## amorphous Sb24Si24Se44S8
ML-r2SCAN+rVV10 results
remark: a learned potential made the glass
density ρ: 3.96 g cm⁻³

## Al(100)/NdSe2(100)
ML-r2SCAN+rVV10 with HSE06 band edges results
remark: this method failed a lab check; 4f levels left out
Schottky barrier Φn: -0.22 eV

## monolayer SnO on RuO2(110)
ML-r2SCAN+rVV10 results
rigid work of separation: 1.58 J m-2

## Ge4Pt3Se2S9 [Pmn21]
ML-DFT-r2SCAN results
electronic dielectric permittivity εel (r2SCAN meta-GGA): 7.06

## interface of K0.5Ag0.5Ta0.5Nb0.5O3 with PbZr0.25Ti0.75O3, strained to Sr0.5Pb0.5Sn0.75Ti0.25O3 (001)
an ML model of a dielectric-dependent hybrid + SOC results
remark: this method failed a lab check
valence band discontinuity ΔEv (positive if higher in K0.5Ag0.5Ta0.5Nb0.5O3): -0.66 eV

## MnHf4N3 [Pm-3m], (110) surface plane
ML-DFT-r2SCAN results
surface energy per unit area: 2.08 J m-2

## crystalline Rh3Pt/Al2O3 gate stack
ML-DFT-r2SCAN results
remark: a learned potential made the glass
unrelaxed work of adhesion: 1.16 J m-2

## CuAu2 [P1]
ML-DFT-HSE06 results
predicted band-gap energy: 0.00 eV

## Ag(001) coating on ZnAl2O4(001)
ML-r2SCAN+rVV10 results
remark: this method failed a lab check
interface separation energy: 0.75 J m-2

## BaY2Si2O7F2 [P-1], Ce on Ba's site
ML-DFT-HSE06 results
remark: further charges may be stable
(+1/0) donor level above the valence band: 4.98 eV

## Ir3LaBa4O12 [C2/m]
ML-DFT-HSE06 results
electronic contribution to the dielectric constant: 6.22

## CuInSe2(110)/trigonal SiO2(01-11) heterojunction
ML-r2SCAN+rVV10 with HSE06 band edges results
valence band discontinuity ΔEv (positive if higher in CuInSe2): 3.58 eV